Rough figures, taken from calculations and perturbed at random

Task: estimate the approximate HSE06 result for a complex of a Ca atom occupying an Al site and a missing N atom in w-AlN (remark: at or just beyond a band edge in HSE06).
Answer: -2/-3 thermodynamic level below the CBM -0.28 eV

Task: estimate the approximate HSE06 result for As on C's site next to Be on C's site in C (Fd-3m).
Answer: charge transition level (+1/0) below the conduction band minimum 3.83 eV

Q: What does approximate HSE06 give for the first-neighbour pair formed by a single Ga atom replacing Si and the C_i defect in 4H-SiC (P63mc)?
A: The +1/0 thermodynamic level below the CBM is 1.74 eV.

Task: estimate the approximate HSE06 result for a complex of W substituting for In and a vacancy on the In site in InGaZnO4 (P2/m) (an ordered alloy).
Answer: transition level below conduction band (+2/+1) 1.99 eV

Q: What does approximate HSE06 give for the Zr_Hf-V_Hf complex in monoclinic HfO2 (remark: the host may rearrange around Zr_Hf–v_Hf(0); the host may rearrange around Zr_Hf–v_Hf(-1))?
A: The CBM-referenced depth of ε(0/-1) is 3.37 eV.

Q: What does approximate HSE06 give for an interstitial H atom paired with one La atom in place of a host Zr atom at nearest-neighbour distance in Hf0.5Zr0.5O2 in hafnia's polar orthorhombic form, with Hf and Zr in alternate (001) planes?
A: The transition level below conduction band (0/-2) is 1.32 eV.

Q: What does approximate HSE06 give for the nearest-neighbour configuration of a single Zn atom replacing In and one N atom in place of a host O atom in c-In2O3?
A: The depth of the +2/+1 level below the CBM is 0.67 eV.

Task: estimate the approximate HSE06 result for the B_Si-C_N pair in sinoite (Si2N2O) (remark: B_Si–C_N(+2) has rearranged away from the named sites; the host may rearrange around B_Si–C_N(+2); B_Si–C_N can rearrange into a lower defect).
Answer: ε(+2/0) measured down from the conduction band edge 6.18 eV